Machine-learning estimates for possibly hypothetical materials (not simulated directly).

AgLa4Li2Nb3O15 (space group C2/c, monoclinic) by ML-r2SCANh (remark: without LO-TO splitting) → highest phonon wavenumber at q = 0 (without LO–TO splitting) 820 1/cm
CoN4Ni3Sr2 (space group C2/m, monoclinic) by ML-r2SCAN (remark: without LO-TO splitting) → highest phonon wavenumber at q = 0 (without LO–TO splitting) 712 1/cm